ML-r2SCAN+rVV10 gives AlLiGe2P4 (No. 82) (at 300 K) a lattice thermal conductivity κ_l in the absence of isotopic disorder of 31 W/m·K.
ML-r2SCAN+rVV10 gives P-3m1 SrZn2As2(0001) on I4/mmm Ca4As2O(101), fit 3 (remark: this method failed a lab check) a work of separation per unit area of 1.1 J/m².